1. Fe2O28P6Sb3SiV3 [#43]: ML-r2SCAN+U (remark: without LO-TO splitting) top optical phonon 1246 cm⁻¹
2. Rb3Ag21O8F8 [Cmcm]: ML-r2SCAN bulk modulus 58 GPa
3. AgBrCs2F8 [#71]: ML-r2SCAN hole mass 9.0 m_e
4. orthorhombic Y3TaO7(010) deposited on cubic GaSb(110): ML-r2SCAN+rVV10 with HSE06 band edges valence offset (film less substrate) -2.99 eV
5. β-Ga0.75Al1.25O3/β-Al0.5In0.25Ga1.25O3 heterojunction, strained to β-Ga2O3 (−201): an ML model of a dielectric-dependent hybrid + spin-orbit coupling (remark: this method failed a lab check) hole barrier from the first layer into the second -0.42 eV
6. Sr(001)/zircon-type YVO4(100): ML-r2SCAN+rVV10 (remark: this method failed a lab check) work of separation 1.20 J/m²
7. Al0.9375In0.0625As/AlSb0.8125As0.1875 heterojunction, strained to InP (001): ML-HSE06 + spin-orbit coupling (remark: this method failed a lab check) electron barrier from the first layer into the second 0.25 eV
8. amorphous In41Nb40Ti19 oxide: ML-r2SCAN with HSE06's shift (remark: a learned potential made the glass; this method failed a lab check) estimated Tauc gap 4.05 eV
9. 1L ZrSe2/Rh(111) interface: ML-r2SCAN+rVV10 unrelaxed work of separation 1.57 J/m²
10. Sb5AsSe4 [Immm], (010) surface: ML-PBEsol work function 4.30 eV
11. amorphous 48.7HfO2–36BaO–5.8Al2O3–9.5TiO2 (mol%): ML-r2SCAN (remark: a learned potential made the glass) static dielectric constant 15.0
12. HgLi2Se4Si [#82]: ML-r2SCAN+rVV10 mean electron mass 0.29 electron masses